Estimated by a model fitted to DFT

ZrTe2(0001) [P-3m1] on top of Ti5Si4(001) [P4_12_12]
functional: ML-r2SCAN+rVV10
work of separation: 1.35 J/m²

PrH2(110) [Fm-3m] on top of VRh3(100) [Pm-3m]
functional: ML-r2SCAN+rVV10
work of separation: 2.97 J/m²